crystal & space group & system & method & remark & result \\
\hline
Ag2HgSiTe4 & I-42m, No. 121 & Sb_{Te} & ML-r2SCAN+rVV10 with HSE06 band edges & further charges may be stable & (0/−1) level relative to the valence band maximum 0.31 eV \\
SiGeAu4S6 & I-42d & - & ML-r2SCAN+rVV10 & - & average lattice thermal conductivity κL at room temperature without isotope scattering (Boltzmann transport equation, r2SCAN) 0.70 W/m-K \\
K2PuSbS4 & P2/m & (001) surface & ML-r2SCAN+rVV10 & - & IP 2.00 eV \\
AgTaWO6 & I4mm, No. 107 & - & ML-DFT-r2SCAN & - & hole effective mass mh* 2.42 m₀ \\
Tl2Br2ZrTe4 & C2/m, No. 12 & - & ML-r2SCAN+rVV10 & - & ΔEf -0.74 eV atom⁻¹ \\
Mg4RhCu & P4/mmm & - & ML-DFT-HSE06 & - & predicted band gap 0.00 eV \\
Al0.76Zr0.14B0.1OxNy glass (N/(N+O) = 0.5) & - & - & ML-DFT-r2SCAN & a learned potential made the glass & static k value 11.5 \\
Ti2AlN(0001) (P63/mmc) contact to WSe2(0001) (P63/mmc) & - & - & ML-r2SCAN+rVV10 with HSE06 band edges & this method failed a lab check & electron injection barrier 0.57 eV \\
Ca3In8Ga4O21 & Cmcm, No. 63 & - & ML-DFT-r2SCAN & - & bulk modulus K 146 GPa \\
ScV2C2 & C2/c & - & ML-DFT-r2SCAN & - & shear modulus of elasticity 105 GPa \\
YGaSiO5 & R-3m, No. 166 & - & ML-DFT-HSE06 & - & predicted band gap 5.63 eV \\
K2CaAg4 & Pmmn, No. 59 & - & ML-DFT-HSE06 & - & ΔEf -0.03 eV atom⁻¹ \\